Machine-learning estimates, not calculations

compound	functional	remark	result
P-31c Ti<sub>6</sub>O(10-10)/P6<sub>3</sub>mc gallium nitride (10-10) interface	ML-r²SCAN+rVV10	this method failed a lab check: work of separation	separation work 3.61 J/m2
P-3m1 silver subfluoride (10-10)/Cmc2<sub>1</sub> barium zinc fluoride (010) interface	ML-r²SCAN+rVV10	this method failed a lab check: work of separation	separation work 0.57 J/m2
F-43m DyNiSb(100)/Pm-3m cesium bromide (110) interface	ML-r²SCAN+rVV10	-	separation work 0.67 J/m2
P6<sub>3</sub>/mmc zirconium(10-10)/P4/nmm lanthanum fluorosulfide (001) interface	ML-r²SCAN+rVV10	this method failed a lab check: work of separation	separation work 1.84 J/m2
Fm-3m Co<sub>2</sub>FeSi(110)/Pnma calcium stannate (001) interface	ML-r²SCAN+rVV10	this method failed a lab check: work of separation	separation work 2.33 J/m2
P-6m2 molybdenum phosphide (10-10)/I4<sub>1</sub>md niobium phosphide (001) interface	ML-r²SCAN+rVV10	-	separation work 5.21 J/m2
Cmce gallium(001)/P6<sub>3</sub>/mcm Hf<sub>5</sub>Si<sub>3</sub>(10-11) interface	ML-r²SCAN+rVV10	-	separation work 2.84 J/m2
Fm-3m cobalt disilicide (110)/Pnma La<sub>2</sub>TiO<sub>5</sub>(001) interface	ML-r²SCAN+rVV10	this method failed a lab check: work of separation	separation work 1.9 J/m2
iridium(001) on Ta-terminated tantalum diboride (0001)	ML-r²SCAN+rVV10	this method has passed no lab check, and failed one on pairs that react	ideal work of separation (W<sub>sep</sub>) 7.18 J/m2
Fm-3m sodium chloride (100)/I4/mmm Rb<sub>2</sub>HgO<sub>2</sub>(001) interface	ML-r²SCAN+rVV10	-	separation work 0.26 J/m2
Pm-3m NbRh<sub>3</sub>(111)/P6<sub>3</sub>/mmc vanadium aluminum carbide (0001) interface	ML-r²SCAN+rVV10	-	separation work 5.5 J/m2
Pm-3m ScPt(111)/I4/m digallium pentatelluride (100) interface	ML-r²SCAN+rVV10	this method failed a lab check: work of separation	separation work 2.05 J/m2